Estimates for ideal, clean interfaces

ML-r²SCAN+rVV10 gives Zn(0001)/TaN-terminated Ta$_2$N(11$\bar{2}$1) (remark: this method has passed no lab check, and failed one on pairs that react) a work of separation W$_{sep}$ of 2.56 J/m².

ML-r²SCAN+rVV10 gives a cubic CoSi$_2$(111)/bcc Nb(100) junction a work of separation W$_{sep}$ of 4.39 J/m².

ML-r²SCAN+rVV10 predicts that an orthorhombic Cu$_3$Sn(001)/AuCu3-type TmIn$_3$(111) junction has a work of separation W$_{sep}$ of 1.69 J/m².

ML-r²SCAN+rVV10 gives Hf(0001)/V$_2$C(111) (remark: this method has passed no lab check, and failed one on pairs that react) a work of separation W$_{sep}$ of 4.23 J/m².

ML-r²SCAN+rVV10 predicts that I4/mcm Fe2B(001) on R-3m RbNdSe2(0001) (remark: this method failed a lab check: work of separation) has a work of separation W$_{sep}$ of 0.4 J/m².

ML-r²SCAN+rVV10 gives Fm-3m LaMg3(100) on P-62m Pd2Si(10-10) a work of separation W$_{sep}$ of 2.96 J/m².

ML-r²SCAN+rVV10 gives a hexagonal Cd(0001)/rhombohedral KYS$_2$(0001) junction (remark: this method failed a lab check: work of separation) a work of separation W$_{sep}$ of 0.27 J/m².

ML-r²SCAN+rVV10 gives a TaN(10$\bar{1}$0) [P$\bar{6}$2m]/orthorhombic RuP$_2$(010) junction (remark: this method failed a lab check: work of separation) a work of separation W$_{sep}$ of 3.9 J/m².

ML-r²SCAN+rVV10 gives P-6m2 WC(10-10) on Pnma MgB4(001) (remark: this method failed a lab check: work of separation) a work of separation W$_{sep}$ of 3.46 J/m².

ML-r²SCAN+rVV10 gives a Cu3Au-type PaIr$_3$(100)/D8m V$_5$Si$_3$(100) junction a work of separation W$_{sep}$ of 5.57 J/m².

ML-r²SCAN+rVV10 predicts that an α-Al(100)/Chevrel-phase Mo$_3$Te$_4$(10$\bar{1}$1) junction has a work of separation W$_{sep}$ of 0.9 J/m².

ML-r²SCAN+rVV10 predicts that a rhombohedral Ca$_2$PI(0001)/cubic BN(111)A junction has a work of separation W$_{sep}$ of 0.31 J/m².

ML-r²SCAN+rVV10 gives Pt$_3$Sn(111)/NiSi(011) (remark: this method has passed no lab check, and failed one on pairs that react) a work of separation W$_{sep}$ of 3.18 J/m².

ML-r²SCAN+rVV10 gives a rutile RuO$_2$(101)/SnSe(100) [Pnma] junction (remark: this method failed a lab check: work of separation) a work of separation W$_{sep}$ of 0.9 J/m².

ML-r²SCAN+rVV10 gives a pyrite-type PdSb$_2$(110)/rhombohedral Y$_2$C(0001) junction a work of separation W$_{sep}$ of 2.62 J/m².

ML-r²SCAN+rVV10 predicts that Cmcm HfSi2(010) on Fm-3m ScS(100) has a work of separation W$_{sep}$ of 2.93 J/m².

ML-r²SCAN+rVV10 predicts that a monoclinic Te$_2$O$_5$(100)/antifluorite Be$_2$C(111) junction has a work of separation W$_{sep}$ of 1.93 J/m².

ML-r²SCAN+rVV10 gives a cubic TiNiSn(110)/cubic antiperovskite K$_3$AuO(110) junction a work of separation W$_{sep}$ of 1.48 J/m².

ML-r²SCAN+rVV10 gives Pm-3m CsAu(100) on Pmna PdP2O6(010) a work of separation W$_{sep}$ of 0.78 J/m².

ML-r²SCAN+rVV10 predicts that Fm-3m BaS(100) on P213 FeSi(100) has a work of separation W$_{sep}$ of 1.62 J/m².

ML-r²SCAN+rVV10 predicts that a cubic HfN(100)/tetragonal CaO$_2$(001) junction (remark: this method failed a lab check: work of separation) has a work of separation W$_{sep}$ of 5.63 J/m².

ML-r²SCAN+rVV10 gives Pm-3n Nb3Sn(110) on P213 RhSi(110) a work of separation W$_{sep}$ of 4.49 J/m².

ML-r²SCAN+rVV10 predicts that a stannite Cu$_2$CdGeTe$_4$(001)/marcasite-type OsSb$_2$(010) junction has a work of separation W$_{sep}$ of 0.68 J/m².

ML-r²SCAN+rVV10 gives a cubic TmAu(100)/hexagonal Pt$_2$B(0001) junction a work of separation W$_{sep}$ of 4.19 J/m².

ML-r²SCAN+rVV10 predicts that P6/mmm LaCu2(0001) on I4/mmm Bi2O2Te(101) (remark: this method failed a lab check: work of separation) has a work of separation W$_{sep}$ of 1.92 J/m².

ML-r²SCAN+rVV10 predicts that an orthorhombic YGe(001)/monoclinic Pb$_2$O$_3$(100) junction (remark: this method failed a lab check: work of separation) has a work of separation W$_{sep}$ of 2.17 J/m².

ML-r²SCAN+rVV10 gives P-3m1 Co2AlSi2(0001) on P-3m1 MgBr2(0001) (remark: this method failed a lab check: work of separation) a work of separation W$_{sep}$ of 0.27 J/m².

ML-r²SCAN+rVV10 gives a tetragonal CuAlSe$_2$(101)/tetragonal CuGaS$_2$(101) junction a work of separation W$_{sep}$ of 1.7 J/m².

ML-r²SCAN+rVV10 predicts that a hexagonal HfB$_2$(10$\bar{1}$1)/NaCl-type NdS(100) junction has a work of separation W$_{sep}$ of 1.68 J/m².

ML-r²SCAN+rVV10 predicts that a hexagonal Pt$_2$B(0001)/γ′-Cu$_3$Al(100) junction has a work of separation W$_{sep}$ of 4.09 J/m².

ML-r²SCAN+rVV10 predicts that a cubic Ir(100)/cubic K$_2$SnCl$_6$(100) junction (remark: this method failed a lab check: work of separation) has a work of separation W$_{sep}$ of 0.53 J/m².

ML-r²SCAN+rVV10 predicts that a rhombohedral B$_6$As(01$\bar{1}$2)/tetragonal CsAgO(100) junction has a work of separation W$_{sep}$ of 1.13 J/m².